Surrogate-model predictions

Formula  Symmetry  System  Method  Remark  Result
zinc-blende InP  -  nearest-neighbour pair of substitutional C on the P site and Ga occupying one P site  ML-HSE06  shallow levels aren't counted  transition level for +1/0 relative to the VBM 0.36 eV
bixbyite In2O3  -  complex of an As_In substitution and S at an O site  ML-HSE06  shallow levels aren't counted  +8/+6 thermodynamic level (from VBM) 0.29 eV
monoclinic HfO2  P21/c  Cd on Hf's site next to a vacancy of Hf  estimated HSE06  shallow levels aren't counted  ε(-2/-3) − E_V 2.39 eV
wurtzite GaN  P63mc  Mn on Ga's site next to Zn on Ga's site  ML-HSE06  -  energy gain upon Mn_Ga(+2) + Zn_Ga(-1) → Mn_Ga–Zn_Ga(+1) 1.09 eV
garnet Y<sub>3</sub>Al<sub>5</sub>O<sub>12</sub>  Ia-3d  vanadium interstitial migration, triply positive  ML-estimated DFT-HSE06  -  migration barrier 1.08 eV
B4 ZnO  -  substitutional Cu on the Zn sublattice next to interstitial Cr  ML-predicted HSE06  -  reaction energy gain for Cu_Zn(0) + Cr_i(+2) → Cu_Zn–Cr_i(+2) 0.61 eV
2H-WS2  P63/mmc  complex of a Mg_W substitution and a Si_W substitution  ML-HSE06  shallow levels aren't counted  energy of the -2/-3 transition above the valence band top 1.34 eV
TiO2  P42/mnm  Mo migration by the interstitial mechanism, rutile, charge +4  surrogate HSE06  -  kinetic barrier to long-range diffusion 1.63 eV
rhombohedral LaAlO3  R-3c  In_La-Sn_La pair  surrogate HSE06  -  defect-pair binding energy for In_La(0) + Sn_La(-1) → In_La–Sn_La(-1) 0.11 eV
hexagonal La2O3  -  S_O-K_i pair  ML-estimated HSE06  -  binding energy for S_O(+4) + K_i(+1) → S_O–K_i(+5) -0.25 eV
theta-Al2O3  C2/m  P at a site normally held by O with Si on the Al sublattice as its nearest neighbour  surrogate HSE06  -  reaction energy gain for P_O(+3) + Si_Al(+1) → P_O–Si_Al(+4) -1.27 eV
HfZrO4  Pc  Zn-on-Zr substitution as a nearest neighbour of substitutional Be on the Zr site, an ordered alloy  ML-estimated HSE06  -  binding energy (positive if they attract) (Fermi level at the host's own trapped hole's level) 1.08 eV
c-Si  -  Pd on Si's site next to interstitial Si  ML-HSE06  shallow levels aren't counted  +2/+1 level, VBM-referenced 0.15 eV
wurtzite BeO  -  C on the O sublattice immediately neighbouring an interstitial Na atom  ML-estimated HSE06  shallow levels aren't counted  transition level above valence band (+5/+4) 0.28 eV
alpha-quartz SiO2  P3221  interstitial Na with the Y-on-Si substitution as its nearest neighbour  ML-HSE06  shallow levels aren't counted  transition level above valence band (+2/+1) 0.18 eV
zinc-blende GaAs  -  scandium on the gallium site next to silicon at an arsenic site  ML-predicted HSE06  -  binding energy (positive if they attract) (Fermi level at the valence band's top) 0.04 eV
germanium  -  complex of a N atom occupying a Ge site and an extra, interstitial Cr atom  surrogate HSE06  shallow levels aren't counted  +1/0 thermodynamic level below the CBM 0.38 eV
3C-SiC  F-43m  complex of a single O atom replacing C and Bi occupying one Si site at nearest-neighbour separation  ML-predicted HSE06  shallow levels aren't counted  position of the +3/+2 level above the VBM 0.54 eV
zinc-blende ZnTe  -  Zn-site Nb with an adjacent Zn vacancy, q = -1  estimated r2SCAN  -  migration barrier 1.55 eV
cubic Sc2O3  Ia-3  nearest-neighbour pair of Cd at a site normally held by Sc and the Nb-on-Sc substitution  ML-predicted HSE06  shallow levels aren't counted  energy of the +2/+1 transition above the valence band top 0.51 eV
β-Ga2O3  C2/m  substitutional Ge on the Ga site next to Zn occupying one Ga site  ML-HSE06  shallow levels aren't counted  +2/+1 level relative to the VBM 0.33 eV
molybdenite (MoS2)  P63/mmc  Ga on Mo's site next to Zn on Mo's site  ML-estimated HSE06  -  binding energy with pair and constituents neutral 0.69 eV
zinc-blende SiGe  -  Au atom occupying a Si site next to P in place of one Ge atom, an ordered alloy  ML-estimated HSE06  shallow levels aren't counted  E_C − ε(0/-1) 0.49 eV
tetragonal SrTiO3  -  substitutional hafnium on the strontium sublattice paired with a chromium atom at an interstitial site  estimated HSE06  -  binding energy of the complex formed via Hf_Sr(+1) + Cr_i(0) → Hf_Sr–Cr_i(+1) 0.51 eV